triclinic KMgZrF7 [P-1] by ML-r²SCAN => bulk modulus (K) 37 GPa
orthorhombic Mg6Ag5Bi [Immm] by ML-r²SCAN => Debye temperature 226 K
hexagonal PrIr6Ge4 [P-6m2] by ML-r²SCAN => second-order elastic constant C44 99 GPa
orthorhombic GeVBr4 [Imma] by ML-r2SCAN+U shifted to the HSE06 gap => birefringence at 589 nm 0.11